Properties predicted by machine learning for possibly hypothetical materials:

Within ML-PBEsol, Mn8Nb4Ga8Co2C11 (I23) is found to have a bulk elastic modulus of 204 GPa.

amorphous Ge22Ga15Se50Te13 was studied in ML-HSE06 (remark: a learned potential made the glass), where its predicted electronic band gap ignoring tail states equals 1.9 eV.

Within ML-r²SCAN, c-BN (001) contacted by PtBi is found to have an interface energy E_int of 4.9 J/m².

Mo(110) on W-ended W2B(001) (CuAl2 structure) was studied in ML-r²SCAN+rVV10 (remark: this method failed a lab check), where its W_sep equals 6.0 J/m².

In0.375Al0.25Ga0.375As/In0.1875Ga0.8125Sb on InP(001) was studied in ML-HSE06+SOC (remark: this method failed a lab check), where its conduction-band offset (second layer minus the first layer) equals 0.5 eV.

Within ML-HSE06+SOC, the Ga0.5In0.5As/Hg0.3125Zn0.0625Cd0.625S interface, coherently strained to (001)-oriented InP (remark: this method failed a lab check) is found to have a conduction-band offset (second layer minus the first layer) of -0.2 eV.

Within ML-r²SCAN, Ir6Ga6La5Ca7 (Fm-3m) is found to have a ΔE_f of -0.7 eV atom⁻¹.

Within ML-r²SCAN, IrY6P3S2 (C2/m) is found to have a bulk elastic modulus of 89 GPa.

Within ML-HSE06, Sc2H2IBr3 (P3m1) is found to have a predicted energy band gap of 3.0 eV.

Within ML-r²SCAN, the (021) face of Cr2Mg3O9 (Cmcm) is found to have an ionization potential of 7.5 eV.

fergusonite holmium niobate was studied in ML-r²SCAN, with HSE06's ε∞, where its static dielectric constant equals 19.

Within ML-r²SCAN+rVV10, orthorhombic Sb2Se3 (100) grown on orthorhombic AgCu2PS4 (010) (remark: this method failed a lab check) is found to have a W_sep of 0.3 J/m².

ScIrAl4GeMo (R3m) was studied in ML-r²SCAN, where its bulk elastic modulus equals 137 GPa.

a cubic Ni3Si (111)/cubic BeS (110) stack was studied in ML-r²SCAN+rVV10 with HSE06 band edges (remark: this method failed a lab check), where its n-type barrier height equals 1.6 eV.

Within ML-r²SCAN, amorphous Al17.9Hf9.7Sr7.8Zr3.5O61.1 (remark: a learned potential made the glass) is found to have an ε_s of 13.

Within ML-r²SCAN, amorphous Si73Ta23Al4 oxide (remark: a learned potential made the glass) is found to have an energy of formation per atom of -2.9 eV atom⁻¹.